Machine-learning estimates, not calculations

{"compound": "tetragonal Nb₅Te₄ (110)/TiO₂ (100) (P4₂/mnm)", "method": "ML-r2SCAN+rVV10", "remark": "this method failed a lab check: work of separation", "work of separation [J/m²]": 0.59}
{"compound": "tetragonal MnPd (110)/tetragonal Nb₅Se₄ (110)", "method": "ML-r2SCAN+rVV10", "work of separation [J/m²]": 1.8}
{"compound": "trigonal Sm₂O₂S (01-11)/tetragonal InGaSb₂ (100) [zincblende (110)]", "method": "ML-r2SCAN+rVV10", "work of separation [J/m²]": 0.39}
{"compound": "hexagonal Zr (0001)/trigonal AlPO₄ (0001)", "method": "ML-r2SCAN+rVV10", "remark": "this method failed a lab check: work of separation", "work of separation [J/m²]": 2.26}
{"compound": "L12 HfIr₃ (100)/hcp Lu (10-10)", "method": "ML-r2SCAN+rVV10", "work of separation [J/m²]": 5.76}
{"compound": "AgMg (110)–CaMoO₄ (001) (scheelite type) interface", "method": "ML-r2SCAN+rVV10", "remark": "this method failed a lab check: a work of adhesion's change between two substrates", "work of separation [J/m²]": 0.69}
{"compound": "orthorhombic CoGe₂ (110)/hexagonal InN (11-20)", "method": "ML-r2SCAN+rVV10", "remark": "this method failed a lab check: work of separation", "work of separation [J/m²]": 2.23}
{"compound": "cubic Nb₃Al₂C (110)/cubic Rb₂TeCl₆ (110)", "method": "ML-r2SCAN+rVV10", "remark": "this method failed a lab check: work of separation", "work of separation [J/m²]": 2.06}
{"compound": "In(101) on TaN(10−11) (ε-TaN structure)", "method": "ML-r2SCAN+rVV10", "remark": "this method has passed no lab check, and failed one on pairs that react", "work of separation [J/m²]": 1.68}
{"compound": "tetragonal Mn₃Ga (001)/rhombohedral LaCuO₃ (01-12)", "method": "ML-r2SCAN+rVV10", "work of separation [J/m²]": 5.64}
{"compound": "Pm-3m HfIr3(111) on P63/mmc Na3Sb(10-10)", "method": "ML-r2SCAN+rVV10", "remark": "this method failed a lab check: work of separation", "work of separation [J/m²]": 1.29}
{"compound": "Fm-3m TiC(100) on Fd-3m Ti2C(111)", "method": "ML-r2SCAN+rVV10", "work of separation [J/m²]": 4.37}